Learned estimates of DFT results for materials that may not exist (not simulated directly).

crystal, symmetry, theory, result
In16SbAs15, I-43m, "ML-r2SCAN+rVV10, quasi-harmonic to first order", r²SCAN orientation-averaged coefficient of linear thermal expansion at room temperature 5 ×10⁻⁶ K⁻¹
BaZr3Ni4Sb6, R3m, "ML-r2SCAN+rVV10, quasi-harmonic to first order", r²SCAN orientation-averaged coefficient of linear thermal expansion at room temperature 11 ×10⁻⁶ K⁻¹
trigonal ScIn3O6, P-31c, "ML-r2SCAN, quasi-harmonic to first order", r²SCAN orientation-averaged coefficient of linear thermal expansion at room temperature 6 ×10⁻⁶ K⁻¹
rhombohedral YBiTe3, R3m, "ML-r2SCAN+rVV10, quasi-harmonic to first order", r²SCAN orientation-averaged coefficient of linear thermal expansion at room temperature 12 ×10⁻⁶ K⁻¹
Ca4ZrSe6, R-3c, ML-r²SCAN, αV/3 at room temperature 17 ×10⁻⁶ K⁻¹
monoclinic Li3YSn2S5, C2, ML-r²SCAN, αV/3 at room temperature 20 ×10⁻⁶ K⁻¹
orthorhombic ErRh3Be2, Imma, ML-r²SCAN, αV/3 at room temperature 9 ×10⁻⁶ K⁻¹
tetragonal AgCu2PTe4, I-42m, "ML-r2SCAN, quasi-harmonic to first order", r²SCAN orientation-averaged coefficient of linear thermal expansion at room temperature 11 ×10⁻⁶ K⁻¹